These calculated values have been blurred a little, so none is exact

## wurtzite GaN [P63mc], As on N's site next to a vacancy of Ga
approximate DFT-HSE06 results
remark: As_N–v_Ga can rearrange into a lower defect
(-2/-1) thermodynamic transition level below the conduction band edge: 0.62 eV

## Ga2O3 [C2/m, no. 12], migration of the calcium interstitial, β-phase, 2+ charge state
approximate DFT-r2SCAN results
migration barrier E_m in the [0 1 0] direction: 0.66 eV

## rutile GeO2 [P42/mnm, no. 136], oxygen vacancy paired with oxygen-site nitrogen (V_O–N_O)
approximate DFT-HSE06 results
pairing energy (energy cost of separating the pair) for E_F = E_v + E_g/2: 0.95 eV

## corundum (Al2O3), aluminum-site zinc paired with aluminum-site lanthanum (Zn_Al–La_Al)
approximate DFT-HSE06 results
(0/+1) thermodynamic transition level above the valence band edge: 0.65 eV

## monoclinic HfO2 [P21/c], Si on Hf's site next to Y on Hf's site
approximate DFT-HSE06 results
remark: the host may rearrange around Si_Hf–Y_Hf(+1)
pairing energy (energy cost of separating the pair) for (Si_Hf-Y_Hf)• formed from Si_Hf• + Y_Hf×: 0.79 eV

## 4H-SiC [P63mc, no. 186], silicon vacancy paired with silicon-site vanadium
approximate DFT-HSE06 results
remark: vanadium_Si–v_Si(0) can rearrange into a lower defect; vanadium_Si–v_Si can rearrange into a lower defect; v_Si can rearrange into a lower defect
pairing energy (energy cost of separating the pair) for neutral defects: 1.21 eV

## HfZrO4 [Pc, no. 7], oxygen vacancy paired with hafnium-site lanthanum (V_O–La_Hf), an ordered alloy
approximate DFT-HSE06 results
(-3/-2) thermodynamic transition level above the valence band edge: 4.93 eV

## InGaZnO4 [P2/m, no. 10], interstitial hydrogen paired with zinc on the gallium site (H_i–Zn_Ga), an ordered alloy
approximate DFT-HSE06 results
pairing energy (energy cost of separating the pair) for (Zn_Ga-H_i)× formed from Zn_Ga′ + H_i•: 1.14 eV

## ZrSiO4 [I41/amd, no. 141], migration of the calcium interstitial, zircon-type, 2+ charge state
approximate DFT-HSE06 results
migration barrier E_m in the [0 0 1] direction: 0.21 eV

## diamond-cubic Ge [Fd-3m], As on Ge's site next to interstitial H
approximate DFT-HSE06 results
pairing energy (energy cost of separating the pair) for (As_Ge-H_i)× formed from As_Ge• + H_i′: 1.03 eV

## monoclinic ZrO2, zirconium-site yttrium paired with zirconium-site scandium (Y_Zr–Sc_Zr)
approximate DFT-HSE06 results
remark: the host may rearrange around Sc_Zr–Y_Zr(0)
pairing energy (energy cost of separating the pair) for (Sc_Zr-Y_Zr)× formed from Sc_Zr× + Y_Zr×: 1.47 eV

## alpha-quartz SiO2 [P3221, no. 154], oxygen self-interstitial paired with silicon-site germanium (O_i–Ge_Si)
approximate DFT-HSE06 results
pairing energy (energy cost of separating the pair) for (Ge_Si-O_i)• formed from Ge_Si× + O_i•: 0.5 eV